Approximate values from a learned model for materials that may not exist (not simulated directly):

ML-r²SCAN+rVV10 run on Y4RhTe2Se [P2/m] finished: ρλ = 26 ×10⁻¹⁶ Ω m²
ML-r²SCAN+rVV10 run on PdCa2 [Fm-3m] finished: ρλ = 29 ×10⁻¹⁶ Ω m²
ML-r²SCAN run on Sr3Sc6Al8Os6 [P63/mmc] finished: ρλ = 36 ×10⁻¹⁶ Ω m²
ML-r²SCAN run on IrNiW [Imm2] finished: ρλ = 9 ×10⁻¹⁶ Ω m²
ML-r²SCAN run on Nb3Cu2O6 [Cmc21] finished: ρλ = 52 ×10⁻¹⁶ Ω m²
ML-r²SCAN run on AlMoCo2 [P4/mmm] finished: ρλ = 14 ×10⁻¹⁶ Ω m²
ML-r²SCAN run on SiNi4Ga [C2/m] finished: ρλ = 9 ×10⁻¹⁶ Ω m²
ML-r²SCAN run on MgAg4Au2 [I-42d] finished: ρλ = 14 ×10⁻¹⁶ Ω m²
ML-r²SCAN run on Cu4Zr4Ba3 [Immm] finished: ρλ = 25 ×10⁻¹⁶ Ω m²
ML-r²SCAN run on Ni2Hf2Sb [P4/mbm] finished: ρλ = 23 ×10⁻¹⁶ Ω m²
ML-r²SCAN+rVV10 run on Bi12Ga3Sr3K2 [Fmm2] finished: ρλ = 37 ×10⁻¹⁶ Ω m²
ML-r²SCAN+U run on Hf2Ce5O12 [C2/m] finished: ρλ = 174 ×10⁻¹⁶ Ω m²
ML-r²SCAN run on PtPd4Nb2 [C2/m] finished: ρλ = 16 ×10⁻¹⁶ Ω m²
ML-r²SCAN run on Rh2CeSb2 [P4/nmm] finished: ρλ = 21 ×10⁻¹⁶ Ω m²
ML-r²SCAN run on TeHfBe [P63/mmc] finished: ρλ = 40 ×10⁻¹⁶ Ω m²
ML-r²SCAN run on Ru2Sr2Si [C2/c] finished: ρλ = 29 ×10⁻¹⁶ Ω m²
ML-r²SCAN+U run on V2NbRaO8 [P-3m1] finished: ρλ = 63 ×10⁻¹⁶ Ω m²
ML-r²SCAN run on Au3AgMg [P21/m] finished: ρλ = 12 ×10⁻¹⁶ Ω m²
ML-r²SCAN run on Zr6SbN4 [Cmcm] finished: ρλ = 21 ×10⁻¹⁶ Ω m²
ML-r²SCAN run on CaMg3As3IrRh2 [F-43m] finished: ρλ = 16 ×10⁻¹⁶ Ω m²
ML-r²SCAN run on Zn2PtCa6 [Immm] finished: ρλ = 25 ×10⁻¹⁶ Ω m²
ML-r²SCAN run on In2ZnZr3 [P4/mmm] finished: ρλ = 14 ×10⁻¹⁶ Ω m²
ML-r²SCAN run on Ba2Mg4AlGe3 [P-4m2] finished: ρλ = 29 ×10⁻¹⁶ Ω m²
ML-r²SCAN run on Pt4NiU5 [P4/mmm] finished: ρλ = 17 ×10⁻¹⁶ Ω m²